1. Ba2Nd2Mg4Sb5 (P-3m1): ML-r²SCAN+rVV10 (remark: 4f levels left out) estimated band gap 0.00 eV
2. Ba in Co at 700 K: ML-r2SCAN meta-GGA free energy of segregation to grain boundaries -2.20 eV
3. MgBeGeO4 (P4_122): ML-r2SCAN meta-GGA static dielectric constant 8.6
4. Sr3AsP (Pm-3m): ML-r2SCAN meta-GGA static dielectric constant 44.2
5. CuRhSnS4 (Imma): ML-HSE06 with spin-orbit coupling estimated band gap 1.55 eV
6. K4CdAsP (P2_1/m), (001) slab: ML-r2SCAN meta-GGA ionization potential 2.28 eV
7. Ba7SrCa4Sb8 (Ibam): ML-r2SCAN meta-GGA static dielectric constant 18.8
8. a-(Ga2O3)0.37(SnO2)0.425(In2O3)0.205: ML-r²SCAN+rVV10 (remark: a learned potential made the glass) density 6.15 g/cm³
9. ZrWMoO8 (P3m1): ML-r²SCAN+rVV10 mean electron effective mass 1.22 electron masses
10. Ba3SnO(100)/Pd3B(010) stack: ML-r²SCAN+rVV10 (remark: this method failed a lab check) work of separation 2.27 J/m²
11. NbSn5BiSb4 (Amm2): ML-r²SCAN+rVV10 estimated band gap 0.00 eV
12. InAl2As3 (Cc), As_Al: ML-HSE06 hybrid DFT (remark: further charges may be stable) transition level above valence band (0/-1) 2.00 eV
13. a-(Al2O3)0.802(MgO)0.108(SiO2)0.09: ML-r²SCAN with HSE06's shift (remark: a learned potential made the glass; this method failed a lab check) estimated Tauc gap 5.51 eV
14. Hf3Al (P6_3/mmc), (10-10) slab: ML-r2SCAN meta-GGA work function 3.95 eV
15. monoclinic Ag4BeGe2S7 (Cc, #9), silver antisite on the beryllium site, defect formation energy minimized over growth conditions: ML-r²SCAN with HSE06 band edges (remark: further charges may be stable) formation energy with Fermi level in mid gap 0.12 eV
16. a-(ZrO2)0.763(TiO2)0.206(Sc2O3)0.031: ML-r²SCAN+rVV10 (remark: a learned potential made the glass) formation energy -3.61 eV/atom
17. Zn2AlSiPSe4 (P-1), temperature: 300: ML-r2SCAN meta-GGA mean lattice thermal conductivity with one isotope of each element at 300 K by the Boltzmann equation in r2SCAN 8.2 W/(m K)
18. CoTc/a-SiO2 interface: ML-r2SCAN meta-GGA (remark: a learned potential made the glass) unrelaxed work of separation 1.18 J/m²
19. BaKSeF (P4/nmm): ML-HSE06 hybrid DFT estimated band gap 3.62 eV
20. MnAl2Cu10W3Se20 (Cmc21): ML-HSE06 hybrid DFT estimated band gap 0.15 eV
21. Sc2Al2ReAgPd9 (Cmm2): ML-HSE06 hybrid DFT estimated band gap 0.00 eV
22. LiAg2US4 (P2/m), (100) slab: ML-r2SCAN meta-GGA surface energy 0.28 J/m²
23. β-Ga1.75In0.25O3/β-Ga0.75Al1.25O3 grown on β-In0.25Ga1.75O3(−201): an ML model of a dielectric-dependent hybrid with spin–orbit coupling (remark: this method failed a lab check) electron barrier from the first layer into the second 0.98 eV
24. amorphous La61Si34Ti5 oxynitride with 10% N: ML-r2SCAN meta-GGA (remark: a learned potential made the glass) formation energy -3.25 eV/atom